All results below come from a machine-learned surrogate that estimates what the named method would give; none is a calculation or measurement. Some random noise has been added.

The surrogate r2SCAN+rVV10 prediction for the relaxed interfacial work of separation of the Pb(001)/TiO2-terminated SrTiO3(001) interface with an amount of Si equivalent to 3/4 ML (remark: this method failed a lab check: a work of adhesion's change between two substrates) is 0.8 J/m².
We consider In at a site normally held by Si at the interface that Si(111) forms with Ta2B (remark: an idealized interface), for which the surrogate DFT-r2SCAN segregation energy (energy change on moving the dopant from inside the semiconductor to its most stable interface site) is about -1.4 eV.
Here the interstitial-to-cluster binding energy for a vacant site bordered by three Ga in substitutional positions in silicon-I with interstitial C attached (remark: all defects neutral) is given by surrogate DFT-HSE06 as 4.55 eV.
Within surrogate DFT-r2SCAN, the dopant segregation energy (positive if the dopant prefers the semiconductor interior to every interface site) for an interface between ScAs (rock salt) and Si(100) containing interstitial Zn (remark: an idealized interface) comes to about -1.19 eV.
Q: What is the surrogate DFT-r2SCAN interfacial work of separation for TiN(001) on LaPO4(010) with Mg at a dose of 3.5e14 cm^-2 trapped beneath the film (remark: not checked against measurements)? A: 0.44 J/m².
For the Sb(0001)/TaN-terminated ε-TaN-structured TaN(11-21) stack with H at 12.9 atoms per nm² between the layers (remark: this method has passed no lab check, and failed one on pairs that react), the relaxed adhesion energy (work per area to split the interface, minimized over which surface keeps the impurity) expected from surrogate r2SCAN+rVV10 is 0.5 J/m².
Next is the phosphorus–iron complex (P_Te–Fe_Cd) in zinc-blende cadmium telluride, where surrogate DFT-HSE06 puts the binding energy (positive if they attract) (between neutral defects) at 1.7 eV.
The incremental binding energy (separate cluster and interstitial minus the combined complex, all neutral) that surrogate DFT-HSE06 assigns to the W_i defect bound to a vacancy decorated with one In on adjacent substitutional sites in α-germanium is 2.5 eV.
Surrogate r2SCAN+rVV10 predicts the relaxed separation work (lower of the values for leaving the impurity on the film or on the substrate) for Cu(111) in contact with MoB2(10-14) across an interface containing N at 0.58 monolayer coverage (remark: this method has passed no lab check, and failed one on pairs that react) to be 2.7 J/m².
If you need the interface segregation energy (lowest-energy interface site minus semiconductor bulk site) for an interstitial F atom located at the SiGe(110)/NbSi2 boundary (remark: an idealized interface), surrogate DFT-r2SCAN gives about -0.9 eV.
The entry for the (Sc_Si + Na_i) complex in zinc-blende GeSi (an ordered alloy) records the surrogate DFT-HSE06 binding energy Eb (neutral defects, isolated defects minus complex) as 1.30 eV.
The surrogate DFT-HSE06 functional places the binding energy (positive if they attract) (between neutral defects) for a bismuth–nitrogen defect pair (Bi_{Ga}–N_{i}) in 3C-gallium phosphide at 1.3 eV.
